Approximate values from a learned model (not calculations).

[an ML model of a learned potential] amorphous Sb34Ge16Si12Te30Se8: mass density ρ_m = 5.22 g/cm3
[an ML model of a learned potential] amorphous Sb83Sr17 oxide: mass density ρ_m = 4.46 g/cm3